Output of a DFT surrogate for possibly hypothetical materials (not calculations)

Task: estimate the ML-r²SCAN+rVV10 result for C12H24N2O2 (P21/c).
Answer: valence-band hole effective mass 9.3 m₀

Q: What does ML-HSE06 with spin–orbit coupling give for the junction between CdTe and CdSe (substrate: GaSb(001)) (remark: this method failed a lab check)?
A: The conduction band step from CdTe to CdSe is -0.74 eV.

Task: estimate the ML-r2SCAN result for Pr5Ir19Al12 (No. 189).
Answer: E_f -0.88 eV/atom

Task: estimate the ML model of a dielectric-dependent hybrid with spin–orbit coupling result for the junction between K0.5Na0.5NbO3 and Sr0.5Pb0.5TiO3 (substrate: LaAl0.75Ga0.25O3(001)) (remark: this method failed a lab check).
Answer: valence band step from Sr0.5Pb0.5TiO3 to K0.5Na0.5NbO3 -1.35 eV

Q: What does ML-r2SCAN give for Sc5Si2S3 (Cmmm)?
A: The incompressibility is 95 GPa.

Q: What does ML-r2SCAN give for RaHf(PO4)2 (No. 12)?
A: The low-frequency dielectric constant is 11.4.

Q: What does ML-r²SCAN with HSE06's shift give for amorphous La23Hf9.3Zr4.8O62.8 (remark: a learned potential made the glass; this method failed a lab check)?
A: The estimated Tauc optical gap is 5.23 eV.

Q: What does ML-r²SCAN with HSE06 band edges give for a ScH2/O-terminated diamond (001) Schottky junction (remark: this method failed a lab check)?
A: The Schottky barrier height for electrons is 3.82 eV.